# Learned estimates of DFT results for known or invented materials

With ML-r2SCAN+rVV10 with HSE06 band edges, we obtain for nitrogen on the oxygen site in monoclinic tin(II) hydrogen phosphate (SnHPO$_{4}$) (P2$_{1}$/c) (remark: further charges may be stable) a charge-state transition level (1-/0) referenced to the VBM of 1.0 eV.
With ML-r2SCAN+rVV10, we obtain for hexagonal Rb$_{5}$AuP$_{2}$ (P6$_{3}$/mmc) an effective mass of holes of 2.3 m_e.
With ML-DFT-HSE06, we obtain for BeGaAlGeN4 (I-4) an estimated band gap of 4.4 eV.
Calculations on trigonal FePt$_{2}$P$_{2}$ (P-3m1) with ML-DFT-r2SCAN yield an enthalpy of formation of -0.3 eV per atom.